Surrogate-model predictions

Crystal	Method	Remark	Ideal work of separation [J m⁻²]
ScGe(010) on a ZnSe(110) substrate	surrogate r2SCAN+rVV10	this method failed a lab check: work of separation	1.09
Cr(100) on a tetragonal GeO2(100) substrate	surrogate r2SCAN+rVV10	this method failed a lab check: work of separation	4.04
ZrW2(111) on a Cu(100) substrate	surrogate r2SCAN+rVV10	-	4.2
NbSi2(10-10) on a CuAl2(101) substrate	surrogate r2SCAN+rVV10	-	2.94
Pt3Te4(0001) on a Tl(10-11) substrate	surrogate r2SCAN+rVV10	-	0.73
Nb3Sn(100) on a ZrSi(111) substrate	surrogate r2SCAN+rVV10	-	3.09
YbSi2(10-11) on a NaBr(100) substrate	surrogate r2SCAN+rVV10	this method failed a lab check: work of separation	0.35
IrO2(100) on a NdPdBi(110) substrate	surrogate r2SCAN+rVV10	this method failed a lab check: work of separation	3.03
BaAgSb(0001) on a Ge(111) substrate	surrogate r2SCAN+rVV10	-	0.91
RbLuS2(0001) on a RbTbSe2(11-20) substrate	surrogate r2SCAN+rVV10	-	0.35
SrHg(110) on a NaInSe2(10-14) substrate	surrogate r2SCAN+rVV10	this method failed a lab check: work of separation	1.03
Sc5Ge3(10-10) on a Gd2BiO2(001) substrate	surrogate r2SCAN+rVV10	-	2.33